Rough figures, taken from calculations and perturbed at random

Ge (Fd-3m), As migration by the interstitial mechanism, diamond-cubic, charge +1
functional: approximate HSE
three-dimensional migration energy: 0.29 eV

Si (Fd-3m), Zn migration by the interstitial mechanism, diamond-cubic, charge 0
functional: approximate r²SCAN
three-dimensional migration energy: 1.1 eV

zinc-blende gallium phosphide, migration of the As_P–V_P pair, singly positive
functional: approximate r²SCAN
three-dimensional migration energy: 2.95 eV

ZrO2 (P21/c), Li migration by the interstitial mechanism, monoclinic, charge +1
functional: approximate r²SCAN
migration barrier in the (1 0 0) plane: 1.12 eV

fcc silver, migration of the Co_Ag–V_Ag pair
functional: approximate r²SCAN
three-dimensional migration energy: 0.55 eV

θ-alumina, Ge_i diffusion, net charge +4
functional: approximate HSE
remark: In r2SCAN a form with the displaced host atom further from the guest, or the host further rearranged, lies up to 0.2 eV below the lowest compact form
energy barrier for migration along [0 1 0]: 1.41 eV

ZrN (Fm-3m), O migration by the interstitial mechanism, rock-salt
functional: approximate r²SCAN
three-dimensional migration energy: 1.98 eV

hexagonal lanthanum oxide, Sn_i diffusion, net charge +4
functional: approximate r²SCAN
migration barrier in the (0 0 1) plane: 1.56 eV

rhombohedral yttrium oxyfluoride, Ag_i diffusion, singly positive
functional: approximate r²SCAN
three-dimensional migration energy: 2.9 eV

fcc iridium, migration of the Au_Ir–V_Ir pair
functional: approximate r²SCAN
three-dimensional migration energy: 2.92 eV

wurtzite gallium nitride, migration of the O_N–V_N pair, doubly positive
functional: approximate r²SCAN
remark: The guest and the vacancy have formal charges of one sign, so they may repel, and be kept together only by the definition
migration barrier in the (0 0 1) plane: 3.87 eV

zinc-blende ZnS, migration of the Cd_Zn–V_Zn pair, doubly negative
functional: approximate r²SCAN
three-dimensional migration energy: 1.92 eV

rutile titanium dioxide, F_i diffusion, singly negative
functional: approximate r²SCAN
remark: In r2SCAN a form with the displaced host atom further from the guest, or the host further rearranged, lies up to 0.2 eV below the lowest compact form
energy barrier for migration along [0 0 1]: 0.46 eV

3C-silicon carbide, Cr_i diffusion, singly positive, unpaired electrons: 5
functional: approximate r²SCAN
three-dimensional migration energy: 2.65 eV

bixbyite indium oxide, H_i diffusion, singly positive
functional: approximate r²SCAN
three-dimensional migration energy: 1.39 eV

BeO (P63mc), P migration by the interstitial mechanism, wurtzite, charge -1
functional: approximate r²SCAN
three-dimensional migration energy: 1.02 eV